Estimated by a model fitted to DFT

When Pnnm FeSe2(010) on Pnma ScAlO3(100) is calculated with ML-predicted r²SCAN+rVV10, the W_sep is 1.06 J m⁻². We ran ML-predicted r²SCAN+rVV10 on Hf (0001) (P63/mmc) on top of PbSb2O6 (11-20) (P-31m) (remark: this method failed a lab check: work of separation) and found that its W_sep is 5.31 J m⁻².